K6AlP3 (P21/m) / ML-r2SCAN+rVV10 / gap to the next-higher conduction band: 0.80 eV
Zr2BiP (R3m) / ML-r²SCAN / ε_2^inter(2 eV): 19.1